This document contains no calculations or measurements, only machine-learned estimates of what each named method would give. Some random noise has been added.

The neutral complex binding energy obtained with estimated HSE06 for interstitial O immediately neighbouring Mn substituting for Ga in β-Ga2O3 is 0.38 eV.
The estimated r2SCAN functional places the interface segregation energy (referenced to the dopant inside the semiconductor, negative if the best interface site attracts it) for substitutional S at the interface between Ni5Ga3 and Si(001) (remark: an idealized interface) at -1.3 eV.
In the case of interstitial O at the buried interface of LaSi (FeB type)-covered Ge(001) (remark: an idealized interface), the minimum segregation energy (interface minus semiconductor interior, at the most favourable site) from estimated r2SCAN is about -3.5 eV.
The entry for a layer of Ta(110) on a substrate of molybdenum disilicide-type MoSi2(001) with 12.0 N atoms per square nanometre sandwiched between them (remark: this method has passed no lab check, and failed one on pairs that react) records the estimated r2SCAN+rVV10 relaxed separation work (lower of the values for leaving the impurity on the film or on the substrate) as 1.8 J/m².
Based on estimated HSE06, the defect binding energy (pair and separate parts all uncharged, positive means bound) for the first-neighbour pair formed by Cl on the S sublattice and one Br atom in place of a host S atom in zinc-blende ZnS is estimated at 0.7 eV.
